To the reader: each result here is what a machine-learned model estimates the named functional would give, not a calculation or measurement. Some random noise has been added.

The short answer is that the ML-predicted DFT (r2SCAN) segregation energy for germanium on a host lattice site located at the Si (001)/a-SiO1.22N0.52 boundary (remark: an idealized interface; a learned potential made the glass) is 0.2 eV.
In the case of the defect in diamond-cubic Ge (Fd-3m) made by adding zinc at an interstitial site to a cluster of four N substituted next to a vacancy, the attachment energy (one extra neutral interstitial joining a neutral cluster, positive if bound) from ML-predicted hybrid DFT (HSE06) is about 1.7 eV.
With exchange and correlation described by ML-predicted DFT (r2SCAN), the relaxed work of separation (impurity left on the energetically preferred surface) for Mo (110) on La2SiO5 (-101) with 6.2e14 aluminum atoms per square centimetre trapped beneath the film (remark: not checked against measurements) is about 0.7 J/m^2.
In ML-predicted hybrid DFT (HSE06), the stepwise interstitial binding energy associated with a single vanadium interstitial attached to a vacancy whose nearest neighbours include three Sn in diamond cubic Si (Fd-3m, No. 227) (remark: all defects neutral) is about 2.10 eV.
When Nb(i)-Pt(i) in β-Si3N4 is treated with ML-predicted hybrid DFT (HSE06), the association energy (positive means attraction) for neutral defects is about 1.7 eV.
For a system consisting of Ta (110) on Nb2O5 (111) with boron at a coverage of 0.92 ML trapped beneath the film (remark: not checked against measurements), the ML-predicted DFT (r2SCAN) interfacial work of separation is 0.87 J/m^2.
Next is interstitial F next to interstitial Zr in zinc-blende SiGe (F-43m, an ordered alloy), where ML-predicted hybrid DFT (HSE06) puts the pairing energy for neutral pair from neutral constituents (positive = bound) at 1.5 eV.
